Estimates, from a fitted model

# ML-estimated highest phonon frequency [meV]; ML-estimated thermal conductivity [W/(m K)]; ML-estimated Debye temperature Θ_D [K]; ML-estimated formation enthalpy [eV/atom]
InAsO4: 120 11 395 -1.69
BaO8P2Ti: 150 2.7 452 -2.99
Zr3N0.94K0.06: 63 11 330 -1.00
NaMoO4 [C2/c, monoclinic]: 120 2.4 316 -2.00
Rb1.9Na0.1Tb2Ti3O10: 110 1.6 458 -3.30
Hf5Ge2.9Sn0.1Fe0.5 [P6_3/mcm, hexagonal]: 34 5.9 287 -0.72
Br3La3O6W: 94 1.4 282 -3.02
Cs3Fe4Se6SO28: 130 2.4 298 -1.31
Ca2TiIrO6: 92 2.8 467 -2.67
Cs2NaPO4: 130 0.80 254 -2.49
As0.7Sb1.3O3: 97 1.6 247 -1.44
Ta0.96Nb0.04TlGe3O9: 120 2.0 334 -2.07
NaSrTa2O6(OH): 180 1.8 420 -2.82
Li2NaAuF6: 74 1.4 316 -2.31
Y0.96Al0.04H3O3: 450 2.9 475 -2.11
Co3S2: 47 5.3 432 -0.41
Sr2MgTeO6: 98 3.5 507 -2.66
Sr2MgTi2O7: 95 2.4 556 -3.37
Sr3AlHO4: 150 1.9 434 -2.87
Fe(NO3)3: 210 2.5 281 -0.50
Mg0.46Cr2.54O4: 83 9 632 -2.46
MgV2Se4: 40 2.4 267 -1.03
Cs3Ga2I9: 25 0.40 104 -1.15
CsCuN2: 190 2.3 186 0.05
In2SnSe [I-42d, tetragonal]: 25 2.2 189 -0.25
K2Mn3NdO8: 82 3.0 485 -2.36
Re2CdO8: 130 2.3 194 -1.58
Sr3Nb2ZnO9: 100 2.1 401 -3.04
Na2Ca(SiO3)2: 130 2.2 533 -3.00
Y0.9Ho0.1F3: 65 3.4 430 -4.45
Ag3BiS3: 38 0.28 134 -0.21